Ba6Mg3Ag3Sn4Bi in Cm by ML-r2SCAN → DOS at E_F 0.15 per eV per atom